Q: What does ML-HSE06 on a learned potential's paths give for W migration by the vacancy mechanism in Ba3Y2WO9 [Immm] (charge: 2, path: the easiest)?
A: The barrier height for migration is 3.05 eV.

Task: estimate the ML-r2SCAN on a learned potential's paths result for C migration by the vacancy mechanism in TiC8 [P6/mmm] (path: the easiest).
Answer: barrier height for migration 1.38 eV

Q: What does ML-r2SCAN on a learned potential's paths give for manganese vacancy (V_Mn) diffusion in Mn3Ge [P6_3/mmc] (path: the easiest)?
A: The barrier height for migration is 0.77 eV.

Q: What does ML-HSE06 on a learned potential's paths give for nitrogen vacancy (V_N) diffusion in BaZrMoN4 [P2_1/m] (ion charge: -3, path: the easiest)?
A: The barrier height for migration is 1.12 eV.

Task: estimate the ML-HSE06 on a learned potential's paths result for bromine vacancy (V_Br) diffusion in GeSb3Br2Cl15 [Cc] (ion charge: -1, path: the easiest).
Answer: barrier height for migration 0.90 eV

Task: estimate the ML-HSE06 on a learned potential's paths result for P migration by the interstitial mechanism in CaP4O11 [P21/c] (charge: 2, path: the easiest).
Answer: barrier height for migration 1.27 eV

Q: What does ML-r2SCAN on a learned potential's paths give for calcium vacancy (V_Ca) diffusion in CaC2O5 [P-1] (ion charge: 2, path: the easiest)?
A: The barrier height for migration is 1.84 eV.

Task: estimate the ML-r2SCAN on a learned potential's paths result for interstitial aluminum diffusion in BiIr2Al9 [P6/mmm] (path: the easiest).
Answer: barrier height for migration 0.68 eV

Task: estimate the ML-r2SCAN on a learned potential's paths result for Cu migration by the vacancy mechanism in La2Cu7Ni7 [I422] (path: the easiest).
Answer: barrier height for migration 0.83 eV

Q: What does ML-HSE06 on a learned potential's paths give for interstitial zinc diffusion in Zn2GeTiN4 [I-4] (ion charge: 2, path: the easiest)?
A: The barrier height for migration is 0.50 eV.

Q: What does ML-r2SCAN on a learned potential's paths give for sulfur vacancy (V_S) diffusion in CeSb2S4 [P4/nnc] (ion charge: -2, path: the easiest)?
A: The barrier height for migration is 0.51 eV.

Q: What does ML-r2SCAN on a learned potential's paths give for interstitial magnesium diffusion in Mg2CrSnPb2S10 [P2_1] (ion charge: 2, path: the easiest)?
A: The barrier height for migration is 0.67 eV.